Crystal; Space group; Theory; Absorptive part of the interband relative permittivity at 1 eV
orthorhombic SrAgSn2; #59; ML-DFT-r2SCAN; 24
hexagonal Ta4GaC2As; #187; ML-DFT-r2SCAN; 34